Estimates for ideal, clean interfaces

* Y (0001) bonded to YTaO₄ (−111): ML-estimated r2SCAN+rVV10 (remark: this method failed a lab check: a work of adhesion's change between two substrates) work of separation 1.87 J/m²
* Cmcm BaPdS2(110) on Fm-3m SrF2(110): ML-estimated r2SCAN+rVV10 work of separation 0.64 J/m²
* P4₂/mnm TaO₂ (110) with a P2₁/m NbSe₃ (001) overlayer: ML-estimated r2SCAN+rVV10 work of separation 0.87 J/m²
* I-42d CaGeN₂ (001) with an I4/mmm Sr₂ZnN₂ (001) overlayer: ML-estimated r2SCAN+rVV10 work of separation 1.81 J/m²
* P-31m BaSb₂O₆ (10-11) with a Pnnm NiSb₂ (010) overlayer: ML-estimated r2SCAN+rVV10 (remark: this method failed a lab check: work of separation) work of separation 0.66 J/m²
* Immm K₂PtS₂ (011) with a P6₃/mmc Ti (10-11) overlayer: ML-estimated r2SCAN+rVV10 (remark: this method failed a lab check: work of separation) work of separation 1.36 J/m²
* P-3m1 Ta2C(01-11) on I4/mcm Mo5Ge3(110): ML-estimated r2SCAN+rVV10 work of separation 3.82 J/m²
* Rh(001) on Al-ended Nb2AlC(0001) (211 MAX structure): ML-estimated r2SCAN+rVV10 (remark: this method has passed no lab check, and failed one on pairs that react) work of separation 5.77 J/m²
* P6₃/mmc Ru (0001) with a P4/nmm ZrSiSe (001) overlayer: ML-estimated r2SCAN+rVV10 work of separation 1.84 J/m²
* Fm-3m LiF (100) with an I4/mmm TiAl₃ (101) overlayer: ML-estimated r2SCAN+rVV10 (remark: this method failed a lab check: work of separation) work of separation 0.43 J/m²
* Pmmn CuTe(001) on Pmc21 ScAlN2(010) [wurtzite (10-10)]: ML-estimated r2SCAN+rVV10 (remark: this method failed a lab check: work of separation) work of separation 0.74 J/m²
* P2₁/c MoO₂ (10-1) with a P6₃/mmc Nb₂GaC (0001) overlayer: ML-estimated r2SCAN+rVV10 work of separation 3.64 J/m²
* Fm-3m PmPo(100) on I4/mmm NbGa3(101): ML-estimated r2SCAN+rVV10 work of separation 1.65 J/m²
* P4₂/nmc ZrO₂ (100) with a Fd-3m HfMo₂ (100) overlayer: ML-estimated r2SCAN+rVV10 (remark: this method failed a lab check: work of separation) work of separation 2.51 J/m²
* Fd-3m CoAl₂O₄ (100) with a R-3m RbHoS₂ (0001) overlayer: ML-estimated r2SCAN+rVV10 work of separation 0.5 J/m²
* P6₃/mmc Mg (10-11) with a R-3m Ti₅Al₂C₃ (0001) overlayer: ML-estimated r2SCAN+rVV10 work of separation 2.59 J/m²
* Fd-3m ZrW2(100) on P4/mmm CoPt(001): ML-estimated r2SCAN+rVV10 work of separation 5.64 J/m²
* Pm-3m NbRh3(100) on F-43m AlAs(100): ML-estimated r2SCAN+rVV10 (remark: this method failed a lab check: work of separation) work of separation 3.56 J/m²
* Fm-3m Fe3Si(111) on Pm-3n Mo3Si(100): ML-estimated r2SCAN+rVV10 work of separation 4.74 J/m²
* Pca2₁ ZrO₂ (110) with a R-3c InF₃ (10-14) overlayer: ML-estimated r2SCAN+rVV10 work of separation 2.6 J/m²
* Os (0001) bonded to NiSi₂ (111): ML-estimated r2SCAN+rVV10 (remark: this method has passed no lab check, and failed one on pairs that react) work of separation 4.16 J/m²
* Pnma YCuS₂ (101) with a P6₃/mmc MnTe (0001) overlayer: ML-estimated r2SCAN+rVV10 work of separation 0.78 J/m²
* P4/nmm ZrS(001) on P21/m Pt6Si5(001): ML-estimated r2SCAN+rVV10 work of separation 1.53 J/m²
* Fm-3m TaN (100) with a Fm-3m La (111) overlayer: ML-estimated r2SCAN+rVV10 work of separation 2.46 J/m²